Surrogate-model predictions

ML-r2SCAN+rVV10 run on CoO(100) deposited on AgI(110) finished: work of separation per unit area = 0.42 J/m²
ML-r2SCAN+rVV10 run on InTe(111) deposited on Co₂FeSi(110) finished: work of separation per unit area = 1.58 J/m²